All results below come from a machine-learned surrogate that estimates what the named method would give; none is a calculation or measurement. Some random noise has been added.

The ML-r2SCAN number for the interface segregation energy (lowest-energy interface site minus semiconductor bulk site) of a substitutional Sb atom at the NiAl/Si(110) interface (remark: an idealized interface) is about -1.0 eV.
Within the ML-HSE06 approximation, the pairwise binding energy for the Co adatom immediately neighbouring one Ti atom adsorbed on the sheet in monolayer MoTe2 (remark: all defects neutral) takes the value about 0.9 eV.
If ML-r2SCAN+rVV10 is used for the Au(111)/Ta-ended Ta2N(10-11) (ε-Fe2N structure) interface with S at an areal density of 5.6 nm^-2 (remark: this method has passed no lab check, and failed one on pairs that react), the resulting interfacial work of separation (both surfaces relaxed, impurity retained by the one that binds it more strongly) is 0.80 J/m².
Note on one vanadium atom adsorbed on the sheet next to a vacancy on the S sublattice in monolayer WS2: pairing energy (isolated neutral defects minus neutral pair, positive if bound) with ML-HSE06 is about 3.2 eV.
Density functional theory with ML-r2SCAN puts the relaxed separation work (lower of the values for leaving the impurity on the film or on the substrate) for the Ce(001)/anti-CdI2-type Ta2C(01-12) interface with 2.7e14 atoms/cm² of C (remark: not checked against measurements) at 3.2 J/m2.
The value we adopt for the ML-r2SCAN+rVV10 relaxed work of separation (cost per unit area of detaching the film, with the impurity on the more favourable face) of the Ag(111)/Ta-ended aluminium diboride-type TaB2(0001) boundary decorated with 3.5 atoms/nm² of N (remark: this method has passed no lab check, and failed one on pairs that react) is 2.8 J/m2.
Turning to S on a host lattice site located at the Si(110)/WNi4 boundary (remark: an idealized interface), the ML-r2SCAN dopant segregation energy amounts to -2.2 eV.
Evaluating the separation energy per unit area (after relaxation, impurity kept on the side that minimizes the energy) for Be(0001) deposited over 6.1 atoms of Cl per square nanometre on NiSi2(110) (fluorite structure) (remark: not checked against measurements) with ML-r2SCAN gives 0.1 J/m².
